# A fitted model's guesses for known or invented materials (not first-principles results)

Cu₁₄Br₂₁Cl₇O₄ (P-1, triclinic) by ML-r²SCAN+U shifted to the HSE06 gap -> estimated onset above band gap 0.031 eV
AgAlTe₂ (I4/mcm, tetragonal) by ML-r²SCAN+rVV10 shifted to the HSE06 gap -> estimated onset above band gap 0.508 eV
Mg₃Ti₃C₂O₁₀F₂ (Cmcm, orthorhombic) by ML-r²SCAN shifted to the HSE06 gap -> estimated onset above band gap 0.098 eV
Li₂PbSnCl₆ (R3, rhombohedral) by ML-r²SCAN+rVV10 shifted to the HSE06 gap -> estimated onset above band gap 0.093 eV
Tl₂CdI₄ (P2₁, monoclinic) by ML-r²SCAN shifted to the HSE06 gap+SOC -> estimated onset above band gap 0.133 eV
InO(OH) (Pnma, orthorhombic) by ML-r²SCAN+U shifted to the HSE06 gap -> estimated onset above band gap 0.211 eV
RaSc₄O₆ (Pmm2, orthorhombic) by ML-r²SCAN+U shifted to the HSE06 gap -> estimated onset above band gap 0.275 eV
Be₁₁Ru₄S₂₄ (I4₁/a, tetragonal) by ML-r²SCAN shifted to the HSE06 gap -> estimated onset above band gap 0.108 eV